Learned estimates of DFT results for known or invented materials (not calculations):

compound	symmetry	case	theory	remark	result
ordered Ga0.5Al0.5P	#160	Ho substituting for Ga (Ho_Ga), at the chemical potential limit most favorable to the defect	ML-r²SCAN with HSE06 band edges	further charges may be stable	energy of defect formation with the Fermi level at the gap centre 2.3 eV
Rb2CdSiTe4	I-42m	P on Te's site, in the growth that favours it most	ML-r²SCAN+rVV10 with HSE06 band edges	further charges may be stable	energy of defect formation with the Fermi level at the gap centre 1.3 eV
SrCd3C4O12	#155	-	ML-r2SCAN	-	predicted VBM–CBM gap 3.8 eV
two-layer In2Te5 (bulk space group 15)	-	-	ML-r²SCAN+rVV10	this method failed a lab check	reversible work of separation per unit interface area 0.28 J/m²
amorphous silver-germanium-tellurium-sulfur (25 at.% Ag, 19 at.% Ge, 29 at.% Te and 27 at.% S)	-	-	ML-r²SCAN+rVV10	a learned potential made the glass	density ρ 5.6 g cm⁻³
FeIr2Pd intermetallic	#166	-	ML-r2SCAN	-	unscreened plasma frequency 5.6 eV
calcium magnesium zinc oxide CaMgZn2O4	#121	-	ML-r2SCAN	-	compression modulus 116 GPa
SrCsSi2NH6F22	#1	-	ML-r2SCAN	-	compression modulus 13 GPa
β-Al0.5Ga1.5O3/β-Al1.25In0.5Ga0.25O3 on β-Al0.25Ga1.75O3(−201)	-	-	an ML model of a dielectric-dependent hybrid+SOC	this method failed a lab check	CBO (β-Al1.25In0.5Ga0.25O3 relative to β-Al0.5Ga1.5O3) 0.2 eV
calcium beryllium gallium antimonide Ca5Be12GaSb12	#162	(0001)-oriented surface	ML-r2SCAN	-	WF 4.6 eV
CuPd (110)–Sr-terminated SrVO3 (001) interface	-	-	ML-r²SCAN+rVV10	this method failed a lab check	interfacial cleavage energy 1.3 J/m²
barium titanium oxide Ba3Ti2O7	#166	300 K	ML-r2SCAN	-	isotopically pure κph 3 W m-1 K-1
CoAl(110) on La2O3(0001) (A-type sesquioxide structure)	-	-	ML-r²SCAN+rVV10	this method failed a lab check	interfacial cleavage energy 1.2 J/m²
Ti3MnN	Cmcm	-	ML-r2SCAN	-	intrinsic resistivity at 300 K 73 uOhm cm
beryllium silicate	#74	-	ML-r2SCAN	without LO-TO splitting	maximum zone-center phonon frequency (no LO-TO splitting) 1017 cm⁻¹
NaSiB6	#44	-	ML-r²SCAN+rVV10	-	electron band mass 0.5 m0
Ni on AlN(10-10)	-	-	ML-r2SCAN	-	interface energy E_int 2.7 J/m²
In2MgLi2SiP10	#7	-	ML-r²SCANh	-	clamped-ion dielectric permittivity ε(∞) 7.9
hexagonal BN (0001)/MgSe (100) stack	-	-	ML-r²SCAN+rVV10 with HSE06 band edges	-	VBO (BN relative to MgSe) -1.4 eV
Sr2TiO4 (110)/TiO2 (101) [I4_1/amd] stack	-	-	ML-r²SCAN+rVV10 with HSE06 band edges	-	VBO (Sr2TiO4 relative to TiO2) 0.6 eV
a-B0.549C0.305N0.146:H (18 at.% H, mass density 2.032 g cm⁻³)	-	-	ML-r2SCAN	a learned potential made the glass	εs 9
amorphous Si75Cr16B9 oxide	-	-	ML-r²SCAN+rVV10	a learned potential made the glass	density ρ 2.5 g cm⁻³
La0.5Bi0.5ScO3/BaHf0.75Sn0.25O3 on Ba0.5Ca0.5Hf0.25Sn0.75O3(001)	-	-	an ML model of a dielectric-dependent hybrid+SOC	this method failed a lab check	VBO (La0.5Bi0.5ScO3 relative to BaHf0.75Sn0.25O3) 1.3 eV
Li2ThPt2 intermetallic	#166	(0001)-oriented surface	ML-r2SCAN	-	WF 2.7 eV